Estimated by a model fitted to DFT

- α-Al2O3, Sc_Al-F_i complex: ML-HSE06 complex binding energy for total charge 0 0.63 eV
- ZnSe, -2 state of vacancy-mediated Ag_Zn (V_Zn partner), zinc-blende: ML-r2SCAN diffusion barrier 1.31 eV